ML estimates for real and hypothetical materials (not simulated directly).

crystal, symmetry, functional, result
Au5 Mg1, R3m, ML-r2SCAN, ρ × λ (best axis) 11.2 ×10⁻¹⁶ Ω m²
C1 Mn1 Ni3, Pm-3m, ML-r2SCAN, Re εr at 633 nm wavelength 1.8
strontiohurlbutite (SrBe2(PO4)2), -, ML-r2SCAN, stiffness matrix element C12 52 GPa
Al7 Au1, Fm-3m, ML-r2SCAN, "abs. cross section per particle volume (small sphere in water, 700–1350 nm) 1.35 μm²/μm³"